At the ML-r2SCAN level, Ni(IO₃)₂·2H₂O (space group No. 61) shows a total (electronic + ionic) dielectric constant of 7. According to ML-r2SCAN, V5CoGa2 (space group P4/mmm) has a predicted bandgap energy of 0.0 eV.